Estimates, from a fitted model

For each compound: ML-estimated thermal conductivity k [W/(cm K)]; ML-estimated Debye temperature θ_D [K]; ML-estimated volume per atom [Å³]; ML-estimated melting point [kelvin]
TlFeO2: 0.0350, 245, 15.9, 1307
Be2Sn2Sb3As: 0.055, 286, 26, 985
Ba9Al3Sb9MoP2: 0.0090, 194, 35, 1450
CdGa3Ag3B2Se10: 0.0052, 214, 23, 1054
OsC4Br2O4: 0.0276, 167, 19.5, 566
CaCuSi5O12: 0.0352, 514, 12.8, 1465
Li2YLuCl8: 0.0121, 221, 24, 882
hexagonal CsPO3 (P63/mmc): 0.0147, 226, 18.9, 981